Surrogate-model predictions

Task: estimate the ML-estimated HSE06 result for the 1NN complex of In on the W sublattice with Si at a site normally held by W in 2H-WSe2 (remark: shallow levels aren't counted).
Answer: energy of the -2/-3 transition above the valence band top 1.1 eV

Q: What does ML-HSE06 give for the O vacancy paired with a F_i interstitial in monoclinic ZrO2 [P21/c]?
A: The binding energy of the complex formed via v_O(+2) + F_i(0) → v_O–F_i(+2) is 0.87 eV.

Task: estimate the ML-estimated HSE06 result for an In_Si substitution beside Ga replacing a C atom in 4H-SiC.
Answer: reaction energy gain for Ga_C(+2) + In_Si(0) → Ga_C–In_Si(+2) 1.33 eV

Q: What does surrogate HSE06 give for a Li_i interstitial next to interstitial N in silicon (remark: shallow levels aren't counted)?
A: The CBM-referenced depth of ε(+1/0) is 0.97 eV.